{"compound": "Cu3GaIn4La4", "space_group": "P63/mmc, No. 194", "method": "ML-DFT (r2SCAN)", "average speed of sound [km s⁻¹]": 2.34}
{"compound": "Ir3Fe2Nb", "space_group": "Cmmm, No. 65", "method": "ML-DFT (r2SCAN)", "ρ [g cm⁻³]": 15.3}
{"compound": "AlAs0.9375P0.0625/In0.0625Al0.9375P on GaP(001)", "method": "ML-HSE06+SOC", "predicted bandgap of the first layer [eV]": 1.61}
{"compound": "MgLa on BAs(001)", "method": "ML-r2SCAN with HSE06 band edges", "remark": "this method failed a lab check", "φBp [eV]": 0.69}
{"compound": "tetragonal YSi2 (001)/cubic TaN (100), coincidence cell 2", "method": "ML-r2SCAN+rVV10", "contact potential Vc [eV]": 1.48}
{"compound": "Gd2Ni2Mn", "space_group": "Immm", "method": "ML-DFT (r2SCAN)", "dielectric loss factor ε″ at 633 nm wavelength": 19.8}
{"compound": "In4Pt6La", "space_group": "P-6m2, No. 187", "method": "ML-DFT (r2SCAN)", "average interband ε₂ between 800 and 2500 nm": 40.0}
{"compound": "ZnMg4Pt", "space_group": "I422", "method": "ML-DFT (r2SCAN)", "interband part of Im ε(ω) at a photon energy of 5 eV": 3.00}
{"compound": "RbNiPSe4", "space_group": "P42/mnm", "method": "ML-r2SCAN+rVV10", "specific heat at constant volume at 298 K [J/g·K]": 0.322}
{"compound": "Sr2Si", "space_group": "Pnma", "system": "(201) surface, from the bulk band edges", "method": "ML-hybrid DFT (HSE06)", "CBM depth below vacuum [eV]": 1.91}
{"compound": "GaPtS", "space_group": "P21, No. 4", "method": "ML-DFT (r2SCAN)", "vib. free energy (200 K) [meV/atom]": 16.5}
{"compound": "Bi2Cd2Zn2NaBr15", "space_group": "F-43m, No. 216", "method": "ML-r2SCAN+rVV10 shifted to the HSE06 gap", "zero-frequency electronic refractive index": 2.05}
{"compound": "BeSr3Sb2O9", "space_group": "P-1, No. 2", "method": "ML-DFT (r2SCAN)", "predicted minimum direct energy gap [eV]": 3.16}
{"compound": "C26H28CoHf6O8", "space_group": "P-1", "method": "ML-r2SCAN+rVV10", "E(next same-spin CB) − E(lowest CB) [eV]": 0.25}
{"compound": "Fe4MnNSe4", "space_group": "P2/c, No. 13", "method": "ML-DFT (r2SCAN)", "vib. free energy (298 K) [meV/atom]": -16}
{"compound": "Y2ZnS4", "space_group": "Fd-3m, No. 227", "method": "ML-hybrid DFT (HSE06)", "αel [Å³ per formula unit]": 23.3}